Estimates for ideal, clean interfaces

## NbGe2 (0001)/Fe2O3 (0001)
surrogate r2SCAN+rVV10 results
remark: this method failed a lab check: work of separation
separation work: 2.13 J/m²